According to ML-r2SCAN meta-GGA, Cu alloyed with Be (T = 750 K) has a GB segregation free energy of -0.4 eV.

According to ML-r2SCAN+rVV10, amorphous Si75Co25 oxynitride with 16% N (remark: a learned potential made the glass) has a mass density of 2.9 g/cm³.

According to ML-r2SCAN meta-GGA, La3Y10In2Sn35 (Pmm2) has a predicted band gap Eg of 0.0 eV.

According to ML-r2SCAN meta-GGA, a (101̄10) slab of TiAl₂C₂ (R3̄m) has a surface formation energy of 1.4 J/m².

According to ML-r2SCAN+D3, Ge₃₂Te₃₉Se₂₃S₆ glass (at.%) (remark: a learned potential made the glass) has a predicted energy gap excluding band tails of 1.1 eV.

At the ML-HSE06 hybrid DFT level, Mn₃Be₆In₂GaO₁₈ (P2₁3) shows a clamped-ion dielectric permittivity ε(∞) of 4.4.

At the ML-r2SCAN meta-GGA level, a (100) slab of Cu₅O₂(AsO₄)₂ (P2₁) shows an ionization potential of 6.6 eV.

According to ML-r2SCAN meta-GGA, PdZnIn₂ (P4₂/mnm) has a shear modulus G of 31 GPa.

According to ML-HSE06 hybrid DFT, amorphous La48Si27Ta14Al11 oxide (remark: a learned potential made the glass) has a predicted Eg (with band tails) of 5.4 eV.

At the ML-r2SCAN+rVV10 level, (ZnO)₀.₇₈(Al₂O₃)₀.₂₂ glass (remark: a learned potential made the glass) shows a mass density of 4.5 g/cm³.

According to ML-r2SCAN+rVV10, Au(111) on Y₂SiO₅(001) (remark: this method failed a lab check) has a work of separation of 0.8 J/m².

At the ML-r2SCAN meta-GGA level, Si₀.₆₃Ta₀.₃₇O₁.₂₃₃N₀.₆₃₅ glass (remark: a learned potential made the glass) shows a formation energy E_f of -2.2 eV atom⁻¹.